# Approximate values from a learned model for known or invented materials

When SrTi/ZrO2, interfacial oxygen 7 nm⁻² is calculated with ML-r2SCAN meta-GGA (remark: a learned potential made the glass), the unrelaxed W_sep is 3.37 J m⁻². We ran ML-r2SCAN meta-GGA on Cu3Al/ZrO2 (remark: a learned potential made the glass) and found that its unrelaxed W_sep is 1.54 J m⁻². We ran ML-r2SCAN meta-GGA on AlTc/ZrO2 (remark: a learned potential made the glass) and found that its unrelaxed W_sep is 2.42 J m⁻². We ran ML-r2SCAN meta-GGA on crystalline MoScN2 on amorphous ZrO2 (remark: a learned potential made the glass) and found that its unrelaxed W_sep is 2.20 J m⁻². We ran ML-r2SCAN meta-GGA on crystalline NbN/HfSiO4, interfacial oxygen 2 nm⁻² (remark: a learned potential made the glass) and found that its unrelaxed W_sep is 2.40 J m⁻². When largely disordered Pb3Ni/Al2O3, interfacial oxygen 7 nm⁻² is calculated with ML-r2SCAN meta-GGA (remark: a learned potential made the glass), the unrelaxed W_sep is 2.10 J m⁻². We ran ML-r2SCAN meta-GGA on Bi3Ag/SiO2 (remark: a learned potential made the glass) and found that its unrelaxed W_sep is 0.04 J m⁻². When Al3Cu/HfO2 is calculated with ML-r2SCAN meta-GGA (remark: a learned potential made the glass), the unrelaxed W_sep is 1.97 J m⁻². When V3Zr/ZrO2 is calculated with ML-r2SCAN meta-GGA (remark: a learned potential made the glass), the unrelaxed W_sep is 4.11 J m⁻². When Mo3Ag/SiO2 is calculated with ML-r2SCAN meta-GGA (remark: a learned potential made the glass), the unrelaxed W_sep is 0.68 J m⁻². We ran ML-r2SCAN meta-GGA on Os3Ir on amorphous HfO2 with 4.5 O/nm² between them (remark: a learned potential made the glass) and found that its unrelaxed W_sep is 2.17 J m⁻². When In/Al2O3 is calculated with ML-r2SCAN meta-GGA (remark: a learned potential made the glass), the unrelaxed W_sep is 0.38 J m⁻². We ran ML-r2SCAN meta-GGA on crystalline TaZrN2/SiO2 (remark: a learned potential made the glass) and found that its unrelaxed W_sep is 0.64 J m⁻². When crystalline TiHfC2/HfO2, interfacial oxygen 2 nm⁻² is calculated with ML-r2SCAN meta-GGA (remark: a learned potential made the glass), the unrelaxed W_sep is 3.83 J m⁻². When crystalline AlMo/Al2O3 is calculated with ML-r2SCAN meta-GGA (remark: a learned potential made the glass), the unrelaxed W_sep is 1.98 J m⁻². When crystalline TiC/SiO2 is calculated with ML-r2SCAN meta-GGA (remark: a learned potential made the glass), the unrelaxed W_sep is 0.81 J m⁻². We ran ML-r2SCAN meta-GGA on Cu3Cd/SiO2 (remark: a learned potential made the glass) and found that its unrelaxed W_sep is 0.28 J m⁻². When TaSi3/HfSiO4 is calculated with ML-r2SCAN meta-GGA (remark: a learned potential made the glass), the unrelaxed W_sep is 0.87 J m⁻². When largely disordered Y3Sn/HfO2 is calculated with ML-r2SCAN meta-GGA (remark: a learned potential made the glass), the unrelaxed W_sep is 3.86 J m⁻². When Mo3V on amorphous ZrO2 is calculated with ML-r2SCAN meta-GGA (remark: a learned potential made the glass), the unrelaxed W_sep is 3.04 J m⁻². We ran ML-r2SCAN meta-GGA on crystalline WZnC2/Al2O3 (remark: a learned potential made the glass) and found that its unrelaxed W_sep is 1.20 J m⁻². We ran ML-r2SCAN meta-GGA on largely disordered HfPd/Al2O3, interfacial oxygen 4.5 nm⁻² (remark: a learned potential made the glass) and found that its unrelaxed W_sep is 3.62 J m⁻². When Sr3W/SiO2 is calculated with ML-r2SCAN meta-GGA (remark: a learned potential made the glass), the unrelaxed W_sep is 2.99 J m⁻². We ran ML-r2SCAN meta-GGA on HfLu on amorphous HfSiO4 (remark: a learned potential made the glass) and found that its unrelaxed W_sep is 3.10 J m⁻².